These calculated values have been blurred a little, so none is exact

zircon, ZrSiO4, P_Si-H_i complex by approximate HSE06 => binding energy associated with P_Si(-1) + H_i(-1) → P_Si–H_i(-2) 0.26 eV
2H-WS2 [P63/mmc], N_S-V_W pair by approximate HSE06 => binding energy (positive if they attract) (between neutral defects) 0.04 eV
hafnon, HfSiO4, nearest-neighbor pair of Ti substituting for Hf and a N atom occupying an O site by approximate HSE06 => fixed-charge binding energy for N_O(+3) + Ti_Hf(0) → N_O–Ti_Hf(+3) 1.49 eV
Si2N2O [Cmc21], P occupying one Si site next to one P atom in place of a host Si atom by approximate HSE06 => fixed-charge binding energy (q = 0) 1.97 eV